Surrogate-model predictions

Hf0.5Zr0.5O2 in hafnia's polar orthorhombic form, with Hf and Zr in alternate (001) planes, Ca on Zr's site next to interstitial Mn / ML-estimated HSE06 / stabilization energy of the pair in Ca_Zr(-2) + Mn_i(+1) → Ca_Zr–Mn_i(-1): 0.71 eV
beta-Si3N4, nearest-neighbor pair of a vacancy on the silicon site and phosphorus on the nitrogen site / ML-predicted HSE06 / binding energy (attraction positive) for P_N(+2) + v_Si(0) + h⁺ → P_N–v_Si(+3): 8.77 eV
monoclinic HfO2 [P21/c], In on Hf's site next to interstitial K / ML-predicted HSE06 / binding energy for E_F pinned at the host's own trapped hole's level: 0.08 eV
Si2N2O [Cmc21], O_N-Sr_Si complex / ML-HSE06 / binding energy (positive if they attract) (O_N(+1) + Sr_Si(+1) → O_N–Sr_Si(+2)): 1.24 eV